Compound & Space group & Theory & F_vib including zero-point energy at 200 K [meV/atom] \\
\hline
ScO2Na & Cmc21 & ML-r²SCAN+U+rVV10 & 52.4 \\
AlPa2C2 & Pnma & ML-r2SCAN & 34.1 \\
InRhCa & Pnma & ML-r2SCAN & -6.3 \\
Ti3TmSrC4 & C2/m & ML-r2SCAN & 56.0 \\
Lu2Hf3Hg3Te9S4 & P-31m & ML-r²SCAN+rVV10 & -15.1 \\
Ba5Sb3 & P63/mcm & ML-r²SCAN+rVV10 & -35.4 \\
Ti2TeSe3 & Pm & ML-r²SCAN+rVV10 & 4.1 \\
AgBr & Fm-3m & ML-r2SCAN & -37.0 \\
RhAgGeS4 & Imma & ML-r2SCAN & 26.0 \\
Ag2SrBaP2 & P-3m1 & ML-r2SCAN & -5.2 \\
Ru2Al3 & I4/mmm & ML-r2SCAN & 37.3 \\
Si4PdRh3Br24 & P4/mmm & ML-r²SCAN+rVV10 & -5.2 \\